Estimates for ideal, clean interfaces

When Fm-3m ErSb(100) on Pa-3 MgTe2(100) is calculated with ML-predicted r2SCAN+rVV10 (remark: this method failed a lab check: work of separation), the ideal work of separation (W$_{sep}$) is 0.56 J m⁻². We ran ML-predicted r2SCAN+rVV10 on TiRu (111) (Pm$\bar{3}$m) deposited on MoP (0001) (P$\bar{6}$m2) and found that its ideal work of separation (W$_{sep}$) is 4.75 J m⁻². We ran ML-predicted r2SCAN+rVV10 on Pnma CoB(001) on Pnma Nb2C(100) and found that its ideal work of separation (W$_{sep}$) is 5.49 J m⁻². We ran ML-predicted r2SCAN+rVV10 on LiZn (110) (Fd$\bar{3}$m) deposited on CuAlTe$_{2}$ (103) (I$\bar{4}$2d) (remark: this method failed a lab check: work of separation) and found that its ideal work of separation (W$_{sep}$) is 1.28 J m⁻². When Pnma ZrGe(001) on Cmc21 ZrGeTe4(010) is calculated with ML-predicted r2SCAN+rVV10 (remark: this method failed a lab check: work of separation), the ideal work of separation (W$_{sep}$) is 0.84 J m⁻². When Pm-3m LaZn(110) on Fd-3m YIr2(110) is calculated with ML-predicted r2SCAN+rVV10, the ideal work of separation (W$_{sep}$) is 3.67 J m⁻². When the KTaO$_{3}$ (110) (cubic perovskite type)/Nb (110) interface is calculated with ML-predicted r2SCAN+rVV10 (remark: this method failed a lab check: a work of adhesion's change between two substrates), the separation work is 1.8 J m⁻². We ran ML-predicted r2SCAN+rVV10 on P63/mcm Zr5Si3(10-10) on Fm-3m Rh2P(110) and found that its ideal work of separation (W$_{sep}$) is 4.04 J m⁻². We ran ML-predicted r2SCAN+rVV10 on the LaScO$_{3}$ (001) (orthorhombic perovskite type)/Co (0001) interface (remark: this method failed a lab check: a work of adhesion's change between two substrates) and found that its separation work is 1.54 J m⁻². We ran ML-predicted r2SCAN+rVV10 on InSe (0001) (P6$_{3}$/mmc) deposited on TlBiTe$_{2}$ (01$\bar{1}$2) (R$\bar{3}$m) and found that its ideal work of separation (W$_{sep}$) is 0.17 J m⁻². We ran ML-predicted r2SCAN+rVV10 on TiB$_{2}$ (0001) (P6/mmm) deposited on CuRhO$_{2}$ (11$\bar{2}$0) (R$\bar{3}$m) (remark: this method failed a lab check: work of separation) and found that its ideal work of separation (W$_{sep}$) is 5.93 J m⁻². When P4/mmm TiAlN2(001) [rock salt (100)] on R-3m NaScO2(10-14) is calculated with ML-predicted r2SCAN+rVV10 (remark: this method failed a lab check: work of separation), the ideal work of separation (W$_{sep}$) is 1.14 J m⁻². We ran ML-predicted r2SCAN+rVV10 on Mo (110) (Im$\bar{3}$m) deposited on BaSrTi$_{2}$O$_{6}$ (100) (I4mm) [perovskite (110)] (remark: this method failed a lab check: work of separation) and found that its ideal work of separation (W$_{sep}$) is 1.92 J m⁻². We ran ML-predicted r2SCAN+rVV10 on W (100) (Pm$\bar{3}$n) deposited on Nb$_{2}$B$_{3}$ (010) (Cmcm) and found that its ideal work of separation (W$_{sep}$) is 5.06 J m⁻². We ran ML-predicted r2SCAN+rVV10 on ThRh$_{3}$ (100) (Pm$\bar{3}$m) deposited on HfRu (111) (Pm$\bar{3}$m) and found that its ideal work of separation (W$_{sep}$) is 5.17 J m⁻². When Sn (100) (I4$_{1}$/amd) deposited on CdAs$_{2}$ (110) (I4$_{1}$22) is calculated with ML-predicted r2SCAN+rVV10 (remark: this method failed a lab check: work of separation), the ideal work of separation (W$_{sep}$) is 0.81 J m⁻². We ran ML-predicted r2SCAN+rVV10 on FeAl$_{3}$Si$_{2}$ (001) (Pbcn) deposited on Ag (100) (Fm$\bar{3}$m) and found that its ideal work of separation (W$_{sep}$) is 2.28 J m⁻². When Mg (0001) (P6$_{3}$/mmc) deposited on CdSe (0001)A (P6$_{3}$mc) is calculated with ML-predicted r2SCAN+rVV10 (remark: this method failed a lab check: work of separation), the ideal work of separation (W$_{sep}$) is 1.06 J m⁻². When P63/mmc Nb2GaC(0001) on P6222 NbGe2(0001) is calculated with ML-predicted r2SCAN+rVV10, the ideal work of separation (W$_{sep}$) is 4.45 J m⁻². We ran ML-predicted r2SCAN+rVV10 on the Ta-ended TaN (10$\bar{1}$2) (tungsten carbide structure)/Al$_{3}$Sc (111) interface (remark: this method has passed no lab check, and failed one on pairs that react) and found that its separation work is 3.1 J m⁻². We ran ML-predicted r2SCAN+rVV10 on Ni$_{2}$B (211) (I4/mcm) deposited on SrO (100) (Fm$\bar{3}$m) (remark: this method failed a lab check: work of separation) and found that its ideal work of separation (W$_{sep}$) is 1.06 J m⁻². When Ni$_{3}$Ge (100) (Pm$\bar{3}$m) deposited on CaO$_{2}$ (001) (I4/mmm) is calculated with ML-predicted r2SCAN+rVV10 (remark: this method failed a lab check: work of separation), the ideal work of separation (W$_{sep}$) is 4.21 J m⁻². When VIr$_{3}$ (100) (Pm$\bar{3}$m) deposited on Gd$_{2}$BiO$_{2}$ (101) (I4/mmm) is calculated with ML-predicted r2SCAN+rVV10, the ideal work of separation (W$_{sep}$) is 2.68 J m⁻². When Gd$_{3}$NbO$_{7}$ (100) (Cmcm) deposited on PbSe (110) (Fm$\bar{3}$m) is calculated with ML-predicted r2SCAN+rVV10, the ideal work of separation (W$_{sep}$) is 0.98 J m⁻². We ran ML-predicted r2SCAN+rVV10 on NiAs (10$\bar{1}$1) (P6$_{3}$/mmc) deposited on BaBiO$_{3}$ (111) (C2/m) (remark: this method failed a lab check: work of separation) and found that its ideal work of separation (W$_{sep}$) is 1.57 J m⁻². When TiGe$_{2}$ (111) (Fddd) deposited on Al (100) (Fm$\bar{3}$m) is calculated with ML-predicted r2SCAN+rVV10, the ideal work of separation (W$_{sep}$) is 1.67 J m⁻². When Fe (100) (Im$\bar{3}$m) deposited on HfN (100) (Fm$\bar{3}$m) is calculated with ML-predicted r2SCAN+rVV10, the ideal work of separation (W$_{sep}$) is 2.81 J m⁻². We ran ML-predicted r2SCAN+rVV10 on the Li$_{2}$O (110) (antifluorite type)/Pb (001) interface (remark: this method failed a lab check: a work of adhesion's change between two substrates) and found that its separation work is 0.46 J m⁻². When Cu$_{2}$ZnSiTe$_{4}$ (110) (I$\bar{4}$2m) deposited on LiAlSi (110) (F$\bar{4}$3m) is calculated with ML-predicted r2SCAN+rVV10, the ideal work of separation (W$_{sep}$) is 0.89 J m⁻². We ran ML-predicted r2SCAN+rVV10 on TiGa$_{3}$ (112) (I4/mmm) deposited on BiGaO$_{3}$ (001) (Pcca) (remark: this method failed a lab check: work of separation) and found that its ideal work of separation (W$_{sep}$) is 1.45 J m⁻². We ran ML-predicted r2SCAN+rVV10 on PrH$_{2}$ (111) (Fm$\bar{3}$m) deposited on Hf$_{5}$Al$_{3}$N (0001) (P6$_{3}$/mcm) and found that its ideal work of separation (W$_{sep}$) is 2.07 J m⁻². We ran ML-predicted r2SCAN+rVV10 on Pt$_{2}$Si (100) (I4/mmm) deposited on Ti$_{6}$Ge$_{5}$ (011) (Ibam) and found that its ideal work of separation (W$_{sep}$) is 3.45 J m⁻².